Surrogate-model predictions

Calculations on Fm-3m ZrB12(110) on Pm-3m YbIn(110) with ML-r²SCAN+rVV10 yield an interface separation energy of 3.05 J m-2.
Calculations on Zr3GeO8(001) on top of RuGe(110) with ML-r²SCAN+rVV10 yield an interface separation energy of 0.8 J m-2.
Calculations on MnGa(001) on top of Ta3Al2C(100) with ML-r²SCAN+rVV10 yield an interface separation energy of 3.89 J m-2.
With ML-r²SCAN+rVV10, we obtain for ErMg(110) on top of Cr5B3(001) an interface separation energy of 3.77 J m-2.
Calculations on Ca(100) on top of BaNbO3(110) with ML-r²SCAN+rVV10 yield an interface separation energy of 1.49 J m-2.
With ML-r²SCAN+rVV10, we obtain for TbMg(111) on top of PdSb2(111) an interface separation energy of 2.96 J m-2.
With ML-r²SCAN+rVV10, we obtain for HfO2(010) (Pbca) on top of monoclinic BiVO4(010) an interface separation energy of 2.42 J m-2.
Calculations on Ti2GaN(0001) on top of LaCd(110) with ML-r²SCAN+rVV10 yield an interface separation energy of 2.82 J m-2.
With ML-r²SCAN+rVV10, we obtain for P4/nmm TaMoN(001) on Fmmm Cs2P3(001) (remark: this method failed a lab check: work of separation) an interface separation energy of 0.32 J m-2.
Calculations on InTe(100) on top of MgTiO3(0001) with ML-r²SCAN+rVV10 (remark: this method failed a lab check: work of separation) yield an interface separation energy of 0.58 J m-2.
With ML-r²SCAN+rVV10, we obtain for cubic TaN(100) on top of NiAl(110) an interface separation energy of 2.46 J m-2.
Calculations on Pm-3m FeCo(110) on P63/mmc Pr(0001) with ML-r²SCAN+rVV10 yield an interface separation energy of 3.31 J m-2.
With ML-r²SCAN+rVV10, we obtain for K(100) on top of Ir(111) an interface separation energy of 1.72 J m-2.
With ML-r²SCAN+rVV10, we obtain for P63/mmc Ru(0001) on Fd-3m Ge(100) (remark: this method failed a lab check: work of separation) an interface separation energy of 3 J m-2.
With ML-r²SCAN+rVV10, we obtain for Rh2P(110) on top of Ti(10-11) an interface separation energy of 4.63 J m-2.
Calculations on WC(11-20) on top of Ca3V2O8(11-2) with ML-r²SCAN+rVV10 (remark: this method failed a lab check: work of separation) yield an interface separation energy of 1.97 J m-2.
Calculations on ZnGa2O4(110) on top of t-HfO2(001) with ML-r²SCAN+rVV10 yield an interface separation energy of 1.57 J m-2.
With ML-r²SCAN+rVV10, we obtain for Li3Sb(111) on top of AgCuS(100) an interface separation energy of 0.83 J m-2.
With ML-r²SCAN+rVV10, we obtain for Ti(10-10) on top of RbTbS2(10-14) (remark: this method failed a lab check: work of separation) an interface separation energy of 1.76 J m-2.
Calculations on TiN(100) on top of PdCu3(100) with ML-r²SCAN+rVV10 yield an interface separation energy of 1.96 J m-2.
Calculations on Ta5N6(0001) on top of MgAu(111) with ML-r²SCAN+rVV10 yield an interface separation energy of 2.08 J m-2.
Calculations on TiGa3(112) on top of TaAs(103) with ML-r²SCAN+rVV10 yield an interface separation energy of 1.99 J m-2.
Calculations on BaF2(111) covered by Zr(0001) with ML-r²SCAN+rVV10 (remark: this method failed a lab check: a work of adhesion's change between two substrates) yield a work of interfacial separation per unit area of 0.86 J m-2.
Calculations on Cd(10-10) on top of NbRuSb(110) with ML-r²SCAN+rVV10 (remark: this method failed a lab check: work of separation) yield an interface separation energy of 1.91 J m-2.
With ML-r²SCAN+rVV10, we obtain for Ni3Se2(10-11) on top of BaO2(001) (remark: this method failed a lab check: work of separation) an interface separation energy of 0.43 J m-2.
With ML-r²SCAN+rVV10, we obtain for Be(10-10) on top of SnO2(100) (remark: this method failed a lab check: work of separation) an interface separation energy of 2.33 J m-2.
Calculations on zinc-blende BN(100) on top of MgSiN2(010) with ML-r²SCAN+rVV10 yield an interface separation energy of 4.61 J m-2.
With ML-r²SCAN+rVV10, we obtain for PrCd(110) on top of Ba3P2O8(0001) (remark: this method failed a lab check: work of separation) an interface separation energy of 0.47 J m-2.
Calculations on V2AlC(0001) on top of Re(10-11) with ML-r²SCAN+rVV10 yield an interface separation energy of 6.65 J m-2.
Calculations on Ni3Sn4(100) on top of hexagonal Si3N4(10-10) with ML-r²SCAN+rVV10 (remark: this method failed a lab check: work of separation) yield an interface separation energy of 2.25 J m-2.
Calculations on YSi(010) on top of RbSmO2(10-11) with ML-r²SCAN+rVV10 (remark: this method failed a lab check: work of separation) yield an interface separation energy of 0.83 J m-2.
With ML-r²SCAN+rVV10, we obtain for SrMoO3(110) covered by Os(0001) (remark: this method has passed no lab check, and failed one on pairs that react) a work of interfacial separation per unit area of 2.32 J m-2.